# Surrogate-model predictions for materials that may not exist (not calculations)

monoclinic Sc3NSe3 (#12) by ML-r²SCAN and r²SCAN+rVV10 → static k value 20.9
monoclinic LiNiO (#4) by ML-DFT (r2SCAN) → static k value 15.9
orthorhombic Ba3Ta2O5P2 (#36) by ML-r²SCANh → static k value 26.7
Ca2Pb2ZrTi3O12 (P-1) by ML-r²SCAN and HSE06 → static k value 66
monoclinic PbTi2O5 (#5) by ML-DFT-PBEsol → static k value 53.9
orthorhombic K4InO3 (#47) by ML-DFT (r2SCAN) → static k value 8.9
CrZrBaO6 (Cmme) by ML-r²SCAN+U, with HSE06's ε∞ → static k value 18.1
tetragonal HoOF (#129) by ML-DFT (r2SCAN) → static k value 14.8
ScFeAg2F11 (Pbcm) by ML-r²SCAN+U and PBEsol+U → static k value 8.4
Sr2Ag2AsP (P-6m2) by ML-r²SCAN and r²SCAN+rVV10 → static k value 21.9
CdIn2SiN4 (I-42m) by ML-DFT (r2SCAN) → static k value 12.0
tetragonal Zn4Ge3Se10 (#122) by ML-r²SCAN and r²SCAN+rVV10 → static k value 10.0